Neural-network predictions (not calculations):

junction between BiLuO3 and CaHfO3, coherently strained to (001)-oriented BiInO3 by an ML model of a dielectric-dependent hybrid+SOC (remark: this method failed a lab check) → valence band lineup (first layer measured from the second layer) 1.22 eV
junction between Sr0.5Pb0.5ZrO3 and SrSnO3, coherently strained to (001)-oriented Ba0.5Pb0.5ZrO3 by an ML model of a dielectric-dependent hybrid+SOC (remark: this method failed a lab check) → valence band lineup (first layer measured from the second layer) 1.26 eV
junction between β-AlGaO3 and β-AlIn0.5Ga0.5O3, coherently strained to (010)-oriented β-Al1.25In0.5Ga0.25O3 by an ML model of a dielectric-dependent hybrid+SOC (remark: this method failed a lab check) → valence band lineup (first layer measured from the second layer) 0.06 eV
junction between β-In0.5Ga1.5O3 and β-Ga2O3, coherently strained to (001)-oriented β-Ga2O3 by an ML model of a dielectric-dependent hybrid+SOC (remark: this method failed a lab check) → valence band lineup (first layer measured from the second layer) 0.11 eV
junction between KNbO3 and PbTiO3, coherently strained to (001)-oriented PbZrO3 by an ML model of a dielectric-dependent hybrid+SOC (remark: this method failed a lab check) → valence band lineup (first layer measured from the second layer) -0.57 eV
junction between BiInO3 and Ba0.5Sr0.5ZrO3, coherently strained to (001)-oriented PbHfO3 by an ML model of a dielectric-dependent hybrid+SOC (remark: this method failed a lab check) → valence band lineup (first layer measured from the second layer) 1.15 eV
BaHf0.5Ge0.5O3/BaZrO3 on SrTiO3(001) by an ML model of a dielectric-dependent hybrid+SOC (remark: this method failed a lab check) → valence band lineup (first layer measured from the second layer) -0.01 eV
junction between β-Al0.75In0.25GaO3 and β-Al1.25In0.25Ga0.5O3, coherently strained to (010)-oriented β-Al1.25Ga0.75O3 by an ML model of a dielectric-dependent hybrid+SOC (remark: this method failed a lab check) → valence band lineup (first layer measured from the second layer) 0.20 eV